Learned estimates of DFT results:

Calculations on a-CoFeYP (atomic ratio Co:Fe:Y:P = 47:27:15:11) with ML-r2SCAN (remark: a learned potential made the glass) yield a density ρ of 7.01 g cm⁻³.
With ML-r2SCAN, we obtain for a (01-11) slab of Co4 Pr1 Th1 in R3m, rhombohedral a surface energy of 1.28 J m⁻².
With ML-r2SCAN+rVV10, we obtain for amorphous Si26Ag31Se43 (remark: a learned potential made the glass) a density ρ of 5.38 g cm⁻³.
With ML-r2SCAN+rVV10, we obtain for In8 Mg7 S11 Te8 in Pnma, orthorhombic an isotopically pure average lattice thermal conductivity at room temperature (r2SCAN, BTE) of 1.75 W m⁻¹ K⁻¹.
With ML-r2SCAN with HSE06 band edges, we obtain for Mg on Zn's site in ZnO in P63mc (in the growth that favours it most) (remark: further charges may be stable) a defect formation enthalpy with the Fermi energy at midgap of 0.16 eV.
Calculations on Cd2 Pb3 Se8 in Pbca, orthorhombic with ML-r2SCAN yield an estimated Eg of 0.52 eV.
With ML-r2SCAN+rVV10, we obtain for C26H34Br2N6O4 in P-1, triclinic an electron band mass of 7.6 m_e.
Calculations on Fm-3m SrS(100) on Fm-3m TbN(100) with ML-r2SCAN+rVV10 with HSE06 band edges (remark: 4f levels left out) yield a VBO (SrS − TbN) of -1.65 eV.
Calculations on Lu–Ge–Te–Se glass (8 at.% Lu, 8 at.% Ge, 45 at.% Te and 39 at.% Se) with ML-r2SCAN+rVV10 (remark: a learned potential made the glass) yield a density ρ of 5.32 g cm⁻³.
Calculations on the junction between Ga0.0625In0.9375As and In0.1875Al0.8125As0.5Sb0.5 on a (001) In0.0625Ga0.9375Sb substrate with ML-HSE06 + spin-orbit coupling (remark: this method failed a lab check) yield a CBO (In0.1875Al0.8125As0.5Sb0.5 − In0.9375Ga0.0625As) of 1.19 eV.
With ML-r2SCAN, we obtain for B2N2Se in P21 an electron band mass of 0.59 m_e.
With ML-r2SCAN+rVV10, we obtain for MgBr2 in bilayer form (remark: this method failed a lab check) an energy per unit area required to separate the layers of 0.175 J m⁻².
With ML-r2SCAN on a learned potential's paths, we obtain for Se migration by the interstitial mechanism in YSe in Fm-3m (path: the easiest) a migration barrier of 0.28 eV.
With ML-r2SCAN, we obtain for a (10-2) slab of Na3 Se7 Ti4 in C2/m, monoclinic a surface energy of 0.41 J m⁻².
Calculations on In2Si2O7(110) [C2/m] contacted by NbGa3(101) [I4/mmm] with ML-r2SCAN+rVV10 with HSE06 band edges (remark: this method failed a lab check) yield an n-type barrier height of 0.60 eV.
Calculations on Ba2 F8 La1 Na1 in I-4m2, tetragonal with ML-r2SCAN yield an isotopically pure average lattice thermal conductivity at room temperature (r2SCAN, BTE) of 1.84 W m⁻¹ K⁻¹.
With ML-r2SCAN+rVV10 with HSE06 band edges, we obtain for Pm-3m Ni3Si(100) on R-3m CuAlO2(11-20) (remark: this method failed a lab check) an n-type barrier height of 1.86 eV.
With ML-r2SCAN, we obtain for the interface between Pt3Y and a-ZrO2, with 4.5 interfacial O atoms per nm² (remark: a learned potential made the glass; this method failed a lab check) an effective work function (EWF) of 4.88 eV.
Calculations on NdYTe2 in R3m with ML-r2SCAN+rVV10 yield an enthalpy of formation of -1.64 eV atom⁻¹.
With ML-r2SCAN, we obtain for Ba1 Bi2 O4 in Cmc21, orthorhombic (remark: without LO-TO splitting) a top zone-centre optical mode of 609 cm-1.
Calculations on Ba9 Fe3 In2 O24 Sb3 in Cmcm, orthorhombic with ML-r2SCAN+U yield a hole mass of 3.3 m_e.
With ML-HSE06, we obtain for melt-quenched amorphous GaGeSiS (atomic ratio Ga:Ge:Si:S = 28:19:8:45) (remark: a learned potential made the glass) an estimated band gap excluding tail states of 2.33 eV.
With ML-r2SCAN+rVV10, we obtain for Nb3Al4P21N44 in R-3m (at 300 K) an isotope-pure lattice thermal conductivity (LTC) of 22.6 W m⁻¹ K⁻¹.
With ML-r2SCAN, we obtain for Al1 Fe1 Pt2 Ru4 in P-6m2, hexagonal a bulk elastic modulus of 254 GPa.
With ML-r2SCAN+rVV10, we obtain for Br1 Cl1 Gd1 in Pm, monoclinic an electron band mass of 5.5 m_e.
With ML-r2SCAN, we obtain for C5H11NO in Fdd2, orthorhombic an electronic part of the relative permittivity at the r²SCAN level of 2.33.
Calculations on the (10-1) surface of Mo2Se3 in P21/m with ML-r2SCAN yield a H2O adsorption energy (r2SCAN) of -0.58 eV.
With ML-PBEsol, we obtain for the (010) surface of Ca6Mn3Co2Cu2Ge3 in Cmcm a surface energy of 0.72 J m⁻².
With ML-r2SCAN+rVV10, we obtain for neutral V_B in B2 Te3 in Cc, monoclinic (under boron-rich conditions) a formation energy E_f of 0.62 eV.
Calculations on Cr2 K1 in P43212, tetragonal with ML-HSE06 yield an estimated Eg of 0.00 eV.
With ML-r2SCAN, we obtain for Mo and Mg on each other's sites in Mg1 Mo1 N4 Rb4 in I222, orthorhombic (charge: 0) a formation energy of a pair of neighbouring anti-site defects of 3.70 eV.
Calculations on H_i in AgAlSe2 (silver aluminum selenide) in R-3m, rhombohedral with ML-HSE06 (remark: further charges may be stable) yield a (0/1+) charge transition level above the VBM of 1.13 eV.